Surrogate-model predictions

Q: What does surrogate r2SCAN+rVV10 give for a R-3c Ti2O3(01-12)/P-6m2 MoP(0001) stack?
A: The work of separation is 3.23 J m-2.

Task: estimate the surrogate r2SCAN+rVV10 result for a Fm-3m Cu(100)/Pm-3n Mo3Si(111) stack.
Answer: work of separation 3.52 J m-2

Task: estimate the surrogate r2SCAN+rVV10 result for a P-6m2 LiPd(0001)/Fm-3m YP(100) stack.
Answer: work of separation 1.85 J m-2

Q: What does surrogate r2SCAN+rVV10 give for an Imma Zn2SnO4(001) [spinel (100)]/F-43m CdS(110) stack?
A: The work of separation is 1.17 J m-2.

Q: What does surrogate r2SCAN+rVV10 give for a Pnnm Zr2Se(100)/R-3m Bi2Se3(0001) stack (remark: this method failed a lab check: work of separation)?
A: The work of separation is 1.31 J m-2.

Task: estimate the surrogate r2SCAN+rVV10 result for a Fm-3m Li2Se(110)/Fd-3m ZnAl2O4(110) stack.
Answer: work of separation 1.38 J m-2

Task: estimate the surrogate r2SCAN+rVV10 result for a Fm-3m Rh(100)/Pnma PdSi(111) stack.
Answer: work of separation 4.89 J m-2

Q: What does surrogate r2SCAN+rVV10 give for P213 CoSi(111) on P6/mmm HfB2(0001)?
A: The work of separation is 5.37 J m-2.

Task: estimate the surrogate r2SCAN+rVV10 result for a P63/mmc Nb4AlC3(0001)/R-3m BaTiF6(11-20) stack (remark: this method failed a lab check: work of separation).
Answer: work of separation 0.61 J m-2

Q: What does surrogate r2SCAN+rVV10 give for a P21/c Sr2B2O5(001)/Pnma NdRhO3(100) stack?
A: The work of separation is 1.54 J m-2.

Task: estimate the surrogate r2SCAN+rVV10 result for F-43m AlAs(110) on R-3m RbSmSe2(10-11).
Answer: work of separation 0.33 J m-2

Q: What does surrogate r2SCAN+rVV10 give for a Pm-3m ScAl3(111)/I41md NbP(101) stack?
A: The work of separation is 2.67 J m-2.